Estimates, from a fitted model

Columns: ML-estimated band gap [electron volts]; ML-estimated highest phonon frequency [cm⁻¹]; ML-estimated melting point T_m [K]
VPSe0.6S3.4 [C2/m] = 1.21, 630, 981
Ba3GaSb3 (barium gallium antimonide) = 0.65, 180, 1342
Gd6Ge3I5 = 0.21, 210, 1489
NaCa4Ta5O17 (sodium calcium tantalum oxide) = 4.28, 910, 1938
K2LiNbS4 (potassium lithium niobium sulfide) = 3.03, 500, 1058
SrPrAgS3 (strontium praseodymium silver sulfide) = 2.51, 270, 1533
As4Bi9Cs3Si11 = 0.61, 500, 881
ZrSe4I6 = 1.51, 270, 616
Hg3S4 (mercury sulfide) = 1.80, 380, 796
Be2MgSi2O7 = 8.41, 1100, 1829
FeSi0.2As2.8 = 0.25, 410, 1245
Ba3.996Ho0.004Ga14O25 = 4.59, 830, 1872
Mn0.92Pt0.08Cl4 (manganese platinum chloride) = 1.55, 430, 445
Cd2CoO3 (cadmium cobalt oxide) = 1.94, 470, 1503
Ga3CuAs2Se2 = 1.22, 280, 1320
CuGa0.7In0.3Te2 = 1.19, 210, 1055
Ba0.94Sr0.06ReH9 (barium strontium rhenium hydride) = 3.46, 2000, 677
Sr4B2As4O = 1.52, 1200, 1406
BaNiSO = 1.03, 550, 1656
Ca2NdNbO6 = 3.94, 750, 2417
CdS0.1Te0.9 = 1.45, 240, 1289
Li2Cu0.95Au0.05P = 1.55, 460, 1210
Na0.4Ag1.6CrO4 = 1.80, 890, 905
Cs2CuCl3.54Br0.46 = 1.99, 320, 690